Surrogate-model predictions for real and hypothetical materials

[ML-r²SCAN] La2CoSn4 (space group Amm2), (013) surface: E_surf = 0.88 J m⁻²
[ML-r²SCAN] orthorhombic AlCdLiP2(011) surface (space group I2_12_12_1): E_surf = 0.74 J m⁻²
[ML-r²SCAN] Sr3Pt4Ga7 (space group C2/m), (71-1) surface: E_surf = 0.88 J m⁻²
[ML-r²SCAN+rVV10] orthorhombic Ca2GdO3(013) surface (space group Immm): E_surf = 1.01 J m⁻²
[ML-r²SCAN] orthorhombic Se4Zr5(311) surface (space group Pmma): E_surf = 0.94 J m⁻²
[ML-r²SCAN] tetragonal FeNNb(110) surface (space group P4/nmm): E_surf = 1.79 J m⁻²
[ML-RPBE] orthorhombic Ru3Sn2Te(011) surface (space group Cmcm): E_surf = 0.88 J m⁻²
[ML-r²SCAN+rVV10] orthorhombic Na2O5RbSb(100) surface (space group Immm): E_surf = 0.67 J m⁻²